| compound | space group | method | predicted VBM–CBM gap [eV] |
|---|---|---|---|
| orthorhombic Be1 Mg2 O3 | Cmc2_1 | ML-HSE06 hybrid DFT | 6.23 |